Estimates, from a fitted model

# ML-estimated elastic stiffness c_12 [GPa]; ML-estimated bulk modulus B [GPa]
Fe<sub>0.47</sub>Ni<sub>0.53</sub>: 117 180
CuNb2O9Pb3: 71 90
ordered CoGa<sub>0.8</sub>In<sub>0.2</sub>: 139 170
TiNiTe<sub>0.1</sub>O<sub>2.9</sub> (#148): 151 180
Pd<sub>0.59</sub>W<sub>0.41</sub>: 207 250
W<sub>2</sub>IrO<sub>8</sub>: 98 130
WNbV: 177 240
LiClO3: 15.8 27
Al3Ni: 68 110
Ga<sub>4</sub>In<sub>3</sub>P<sub>3</sub>O<sub>18</sub>: 86 130
Rb0.04K0.96ErO2: 57 90
Ce0.5Nd0.5B4: 39.8 180
I<sub>2</sub>O: 14.0 16
Bi<sub>2</sub>CrGdP<sub>2</sub>O<sub>11</sub>: 40.8 90
Nd<sub>1.97</sub>Pr<sub>0.03</sub>Zr<sub>2</sub>O<sub>7</sub>: 108 160
PtSrF<sub>6</sub>: 12.6 26